Surrogate-model predictions:

[ML-r2SCAN with HSE06's shift] amorphous Fe61Ge26Si9Ta4 oxide (remark: a learned potential made the glass; this method failed a lab check): predicted band gap energy by the Tauc method = 4.2 eV
[ML-r2SCAN with HSE06's shift] amorphous Ta2O5-Al2O3 (26 mol% Al2O3, balance Ta2O5) (remark: a learned potential made the glass; this method failed a lab check): predicted band gap energy by the Tauc method = 4.8 eV
[ML-r2SCAN with HSE06's shift] amorphous As48Se32Si20 (remark: a learned potential made the glass; this method failed a lab check): predicted band gap energy by the Tauc method = 1.5 eV
[ML-r2SCAN with HSE06's shift] amorphous TiO2/Nb2O5-doped HfO2 (19.9 mol% TiO2 and 4.7 mol% Nb2O5) (remark: a learned potential made the glass; this method failed a lab check): predicted band gap energy by the Tauc method = 4.3 eV
[ML-r2SCAN with HSE06's shift] amorphous TiO2-Sc2O3-La2O3-ZrO2 (21.3 mol% ZrO2, 16.7 mol% Sc2O3 and 16.7 mol% La2O3, balance TiO2) (remark: a learned potential made the glass; this method failed a lab check): predicted band gap energy by the Tauc method = 4.5 eV
[ML-r2SCAN with HSE06's shift] amorphous HfO2-MgO-SiO2 (32 mol% MgO and 19 mol% SiO2, balance HfO2) (remark: a learned potential made the glass; this method failed a lab check): predicted band gap energy by the Tauc method = 5.8 eV
[ML-r2SCAN with HSE06's shift] amorphous ZrO2-Ga2O3-TiO2 (20.8 mol% TiO2 and 15.6 mol% Ga2O3, balance ZrO2) (remark: a learned potential made the glass; this method failed a lab check): predicted band gap energy by the Tauc method = 4.5 eV
[ML-r2SCAN with HSE06's shift] amorphous Al82Mo11Y7 oxide (remark: a learned potential made the glass; this method failed a lab check): predicted band gap energy by the Tauc method = 4.1 eV
[ML-r2SCAN with HSE06's shift] amorphous SiO2-MgO-TiO2 (29 mol% MgO and 21 mol% TiO2, balance SiO2) (remark: a learned potential made the glass; this method failed a lab check): predicted band gap energy by the Tauc method = 4.5 eV
[ML-r2SCAN with HSE06's shift] amorphous ZnO-SiO2-B2O3 (28.3 mol% SiO2 and 8.7 mol% B2O3, balance ZnO) (remark: a learned potential made the glass; this method failed a lab check): predicted band gap energy by the Tauc method = 3.8 eV
[ML-r2SCAN with HSE06's shift] amorphous Ti0.75Zr0.25O2 (remark: a learned potential made the glass; this method failed a lab check): predicted band gap energy by the Tauc method = 4.1 eV
[ML-r2SCAN with HSE06's shift] amorphous CaO-ZrO2-La2O3 (40.9 mol% ZrO2 and 7.5 mol% La2O3, balance CaO) (remark: a learned potential made the glass; this method failed a lab check): predicted band gap energy by the Tauc method = 5.2 eV
[ML-r2SCAN with HSE06's shift] amorphous Y80Si12Ta8 oxide (remark: a learned potential made the glass; this method failed a lab check): predicted band gap energy by the Tauc method = 5.3 eV
[ML-r2SCAN with HSE06's shift] amorphous ZrO2-Ta2O5-Y2O3 (28.9 mol% Ta2O5 and 5.4 mol% Y2O3, balance ZrO2) (remark: a learned potential made the glass; this method failed a lab check): predicted band gap energy by the Tauc method = 4.8 eV
[ML-r2SCAN with HSE06's shift] amorphous As38Ge23Se17Zr22 (remark: a learned potential made the glass; this method failed a lab check): predicted band gap energy by the Tauc method = 1.4 eV
[ML-r2SCAN with HSE06's shift] amorphous Cr52Al41B7 oxynitride with 46% N (remark: a learned potential made the glass; this method failed a lab check): predicted band gap energy by the Tauc method = 3.2 eV
[ML-r2SCAN with HSE06's shift] amorphous Zr38Te62 (remark: a learned potential made the glass; this method failed a lab check): predicted band gap energy by the Tauc method = 1.5 eV
[ML-r2SCAN with HSE06's shift] amorphous Ag39Se47Sr14 (remark: a learned potential made the glass; this method failed a lab check): predicted band gap energy by the Tauc method = 1.4 eV
[ML-r2SCAN with HSE06's shift] amorphous Ta2O5-Al2O3-GeO2 (21.7 mol% Al2O3 and 11.3 mol% GeO2, balance Ta2O5) (remark: a learned potential made the glass; this method failed a lab check): predicted band gap energy by the Tauc method = 4.8 eV
[ML-r2SCAN with HSE06's shift] amorphous Ta75Si17Ti8 oxide (remark: a learned potential made the glass; this method failed a lab check): predicted band gap energy by the Tauc method = 4.6 eV
[ML-r2SCAN with HSE06's shift] amorphous La14Sb7Te79 (remark: a learned potential made the glass; this method failed a lab check): predicted band gap energy by the Tauc method = 0.8 eV
[ML-r2SCAN with HSE06's shift] amorphous Si0.54Zr0.42Ti0.04O2 (remark: a learned potential made the glass; this method failed a lab check): predicted band gap energy by the Tauc method = 5.2 eV
[ML-r2SCAN with HSE06's shift] amorphous Mn78Al22 oxide (remark: a learned potential made the glass; this method failed a lab check): predicted band gap energy by the Tauc method = 3.7 eV
[ML-r2SCAN with HSE06's shift] amorphous As16Ge64S20 (remark: a learned potential made the glass; this method failed a lab check): predicted band gap energy by the Tauc method = 0.5 eV
[ML-r2SCAN with HSE06's shift] amorphous HfO2-BaO-Al2O3-Y2O3 (37 mol% BaO, 9.2 mol% Al2O3 and 6.4 mol% Y2O3, balance HfO2) (remark: a learned potential made the glass; this method failed a lab check): predicted band gap energy by the Tauc method = 5.4 eV
[ML-r2SCAN with HSE06's shift] amorphous Nb2O5-SiO2-TiO2-TeO2 (18.8 mol% SiO2, 14.1 mol% TiO2 and 10.9 mol% TeO2, balance Nb2O5) (remark: a learned potential made the glass; this method failed a lab check): predicted band gap energy by the Tauc method = 4.1 eV
[ML-r2SCAN with HSE06's shift] amorphous Si0.56Zr0.44O2 (remark: a learned potential made the glass; this method failed a lab check): predicted band gap energy by the Tauc method = 5.7 eV
[ML-r2SCAN with HSE06's shift] amorphous Ta76Mo24 oxide (remark: a learned potential made the glass; this method failed a lab check): predicted band gap energy by the Tauc method = 4.2 eV
[ML-r2SCAN with HSE06's shift] amorphous Nb0.95Ta0.05O2.5 (remark: a learned potential made the glass; this method failed a lab check): predicted band gap energy by the Tauc method = 4.1 eV
[ML-r2SCAN with HSE06's shift] amorphous Si44P31Cu18Sr7 oxide (remark: a learned potential made the glass; this method failed a lab check): predicted band gap energy by the Tauc method = 4.8 eV
[ML-r2SCAN with HSE06's shift] amorphous Al2O3-P2O5-HfO2 (19.4 mol% P2O5 and 14.8 mol% HfO2, balance Al2O3) (remark: a learned potential made the glass; this method failed a lab check): predicted band gap energy by the Tauc method = 6.3 eV
[ML-r2SCAN with HSE06's shift] amorphous Al61Cu39 oxynitride with 42% N (remark: a learned potential made the glass; this method failed a lab check): predicted band gap energy by the Tauc method = 3.4 eV